{"compound": "Ca3BiN", "space_group": "#221", "system": "bismuth interstitial, optimal growth conditions for forming the defect", "method": "ML-r2SCAN+rVV10 with HSE06 band edges", "remark": "further charges may be stable", "midgap formation energy [eV]": 5.07}
{"compound": "Ba2Zn2TeSe3", "space_group": "#5", "system": "substitutional rubidium impurity at the zinc site", "method": "an ML model of the study of a defect (r2SCAN+rVV10, against HSE06's band edges)", "remark": "further charges may be stable", "E_form (mid-gap Fermi level, growth conditions favoring the defect) [eV]": 1.76}
{"compound": "Bi2Ti3O9", "space_group": "#158", "system": "antisite bismuth on the titanium sublattice, optimal growth conditions for forming the defect", "method": "ML-r2SCAN with HSE06 band edges", "remark": "further charges may be stable", "midgap formation energy [eV]": 1.25}
{"compound": "LiBeP", "space_group": "#186", "system": "substitutional carbon impurity at the phosphorus site, optimal growth conditions for forming the defect", "method": "ML-r2SCAN with HSE06 band edges", "remark": "further charges may be stable", "midgap formation energy [eV]": 1.32}
{"compound": "YPdSb", "space_group": "#216", "system": "substitutional germanium impurity at the antimony site, optimal growth conditions for forming the defect", "method": "ML-r2SCAN with HSE06 band edges", "remark": "further charges may be stable", "midgap formation energy [eV]": 0.14}
{"compound": "ScN", "space_group": "#225", "system": "substitutional sulfur impurity at the nitrogen site, optimal growth conditions for forming the defect", "method": "ML-r2SCAN with HSE06 band edges", "remark": "further charges may be stable", "midgap formation energy [eV]": 0.55}
{"compound": "Bi2WO6", "space_group": "#29", "system": "interstitial hydrogen atom", "method": "an ML model of the study of a defect (r2SCAN, against HSE06's band edges)", "remark": "further charges may be stable", "E_form (mid-gap Fermi level, growth conditions favoring the defect) [eV]": -0.15}
{"compound": "CuZn2InS4", "space_group": "#121", "system": "substitutional sodium impurity at the indium site", "method": "an ML model of the study of a defect (r2SCAN, against HSE06's band edges, with one trapped carrier's self-interaction removed)", "remark": "further charges may be stable", "E_form (mid-gap Fermi level, growth conditions favoring the defect) [eV]": 1.54}
{"compound": "Cu3NbS4", "space_group": "#215", "system": "substitutional fluorine impurity at the sulfur site, optimal growth conditions for forming the defect", "method": "ML-r2SCAN with HSE06 band edges", "remark": "further charges may be stable", "midgap formation energy [eV]": 1.81}
{"compound": "TiRhSb", "space_group": "#216", "system": "interstitial hydrogen atom", "method": "an ML model of the study of a defect (r2SCAN, against HSE06's band edges)", "remark": "further charges may be stable", "E_form (mid-gap Fermi level, growth conditions favoring the defect) [eV]": 1.70}
{"compound": "BiSb7Te12", "space_group": "#12", "system": "substitutional fluorine impurity at the tellurium site, optimal growth conditions for forming the defect", "method": "ML-r2SCAN+rVV10 with HSE06 band edges", "remark": "further charges may be stable", "midgap formation energy [eV]": 1.23}
{"compound": "K3Rb3SrRh4F24", "space_group": "#25", "system": "fluorine vacancy, optimal growth conditions for forming the defect", "method": "ML-r2SCAN with HSE06 band edges", "remark": "further charges may be stable", "midgap formation energy [eV]": 0.52}
{"compound": "BaSe", "space_group": "#62", "system": "interstitial hydrogen atom, optimal growth conditions for forming the defect", "method": "ML-r2SCAN+rVV10 with HSE06 band edges", "remark": "further charges may be stable", "midgap formation energy [eV]": 1.56}
{"compound": "ordered InAs0.5P0.5", "space_group": "#160", "system": "antisite phosphorus on the arsenic sublattice, optimal growth conditions for forming the defect", "method": "ML-r2SCAN+rVV10 with HSE06 band edges", "remark": "further charges may be stable", "midgap formation energy [eV]": -0.02}
{"compound": "high-temperature monoclinic BiPO4", "system": "substitutional silicon impurity at the bismuth site, optimal growth conditions for forming the defect", "method": "ML-r2SCAN with HSE06 band edges", "remark": "further charges may be stable", "midgap formation energy [eV]": 2.46}
{"compound": "GeS2", "space_group": "I41/acd", "system": "Sb on Ge's site, in the growth that favours it most", "method": "ML-r2SCAN+rVV10 with HSE06 band edges", "remark": "further charges may be stable", "midgap formation energy [eV]": 1.35}
{"compound": "MgHgSi2P4", "space_group": "#82", "system": "substitutional gadolinium impurity at the mercury site, optimal growth conditions for forming the defect", "method": "ML-r2SCAN with HSE06 band edges", "remark": "further charges may be stable", "midgap formation energy [eV]": 1.47}
{"compound": "Al2GeO5", "space_group": "#2", "system": "interstitial chlorine atom", "method": "an ML model of the study of a defect (r2SCAN, against HSE06's band edges)", "remark": "further charges may be stable", "E_form (mid-gap Fermi level, growth conditions favoring the defect) [eV]": 7.66}
{"compound": "ordered Mg0.5Zn0.5O", "space_group": "#166", "system": "substitutional cadmium impurity at the zinc site, optimal growth conditions for forming the defect", "method": "ML-r2SCAN with HSE06 band edges", "remark": "further charges may be stable", "midgap formation energy [eV]": 0.60}
{"compound": "Pb3ZrO5", "space_group": "#4", "system": "interstitial hydrogen atom", "method": "an ML model of the study of a defect (r2SCAN, against HSE06's band edges)", "remark": "further charges may be stable", "E_form (mid-gap Fermi level, growth conditions favoring the defect) [eV]": 0.43}
{"compound": "KNdS2", "space_group": "#166", "system": "substitutional fluorine impurity at the sulfur site, optimal growth conditions for forming the defect", "method": "ML-r2SCAN+rVV10 with HSE06 band edges", "remark": "further charges may be stable", "midgap formation energy [eV]": -0.36}
{"compound": "MgCdTe2", "space_group": "P-4m2", "system": "Na on Mg's site", "method": "an ML model of the study of a defect (r2SCAN+rVV10, against HSE06's band edges, with one trapped carrier's self-interaction removed)", "remark": "further charges may be stable", "E_form (mid-gap Fermi level, growth conditions favoring the defect) [eV]": 0.48}
{"compound": "K2AlBSe4", "space_group": "I-4", "system": "Mg on Al's site, in the growth that favours it most", "method": "ML-r2SCAN with HSE06 band edges", "remark": "further charges may be stable", "midgap formation energy [eV]": -0.22}
{"compound": "Sr3MgPdO6", "space_group": "#167", "system": "substitutional potassium impurity at the palladium site, optimal growth conditions for forming the defect", "method": "ML-r2SCAN with HSE06 band edges", "remark": "further charges may be stable", "midgap formation energy [eV]": 3.60}
{"compound": "Na3Li2Zn5In5Te15", "space_group": "#2", "system": "substitutional nitrogen impurity at the tellurium site, optimal growth conditions for forming the defect", "method": "ML-r2SCAN+rVV10 with HSE06 band edges", "remark": "further charges may be stable", "midgap formation energy [eV]": 2.37}
{"compound": "Ag2InScO4", "space_group": "#164", "system": "scandium vacancy, optimal growth conditions for forming the defect", "method": "ML-r2SCAN with HSE06 band edges", "remark": "further charges may be stable", "midgap formation energy [eV]": 4.73}
{"compound": "ordered Cd0.75Zn0.25Te", "space_group": "#121", "system": "substitutional nitrogen impurity at the tellurium site", "method": "an ML model of the study of a defect (r2SCAN+rVV10, against HSE06's band edges)", "remark": "further charges may be stable", "E_form (mid-gap Fermi level, growth conditions favoring the defect) [eV]": 2.53}
{"compound": "AlAs", "space_group": "Pnma", "system": "Zr on Al's site, in the growth that favours it most", "method": "ML-r2SCAN with HSE06 band edges", "remark": "further charges may be stable", "midgap formation energy [eV]": 1.80}
{"compound": "titanite-type CaAlSiO4F", "system": "substitutional thulium impurity at the calcium site, optimal growth conditions for forming the defect", "method": "ML-r2SCAN with HSE06 band edges", "remark": "further charges may be stable", "midgap formation energy [eV]": -0.11}
{"compound": "MgZnTe2", "space_group": "R3m", "system": "Mg vacancy, in the growth that favours it most", "method": "ML-r2SCAN+rVV10 with HSE06 band edges", "remark": "further charges may be stable", "midgap formation energy [eV]": 1.04}
{"compound": "ZnAlPSe", "space_group": "#160", "system": "substitutional carbon impurity at the phosphorus site", "method": "an ML model of the study of a defect (r2SCAN, against HSE06's band edges, with one trapped carrier's self-interaction removed)", "remark": "further charges may be stable", "E_form (mid-gap Fermi level, growth conditions favoring the defect) [eV]": 1.21}
{"compound": "In2MoO4(TeO3)2", "space_group": "#14", "system": "substitutional nitrogen impurity at the oxygen site, optimal growth conditions for forming the defect", "method": "ML-r2SCAN+rVV10 with HSE06 band edges", "remark": "further charges may be stable", "midgap formation energy [eV]": 3.19}